# Approximate values from a learned model for possibly hypothetical materials (not calculations)

We ran ML-r2SCAN+rVV10 with HSE06 band edges on KBr (110) (rock salt type) with an Au (111) overlayer and found that its φ_Bn is 3.06 eV. When La2SiO5 (100) (X1 oxyorthosilicate type) with an In (101) overlayer is calculated with ML-r2SCAN+rVV10 with HSE06 band edges, the φ_Bn is 2.25 eV. When TiN(001) on Si3N4(0001) (β-silicon nitride structure) is calculated with ML-r2SCAN+rVV10 with HSE06 band edges, the φ_Bn is 3.44 eV. We ran ML-r2SCAN+rVV10 with HSE06 band edges on LaGaO3 (120) (orthorhombic perovskite type) with an Ir (001) overlayer and found that its φ_Bn is 2.82 eV. We ran ML-r2SCAN+rVV10 with HSE06 band edges on SnO2 (110) (rutile type) with a Ru (0001) overlayer and found that its φ_Bn is 0.03 eV. We ran ML-r2SCAN+rVV10 with HSE06 band edges on BaWO4 (101) (scheelite type) with an Os (0001) overlayer and found that its φ_Bn is 2.52 eV. We ran ML-r2SCAN+rVV10 with HSE06 band edges on Cu(111) on KBr(110) (rock salt structure) and found that its φ_Bn is 2.30 eV. We ran ML-r2SCAN+rVV10 with HSE06 band edges on CuAlO2 (01−12) (delafossite type) with a Cd (0001) overlayer and found that its φ_Bn is 1.32 eV.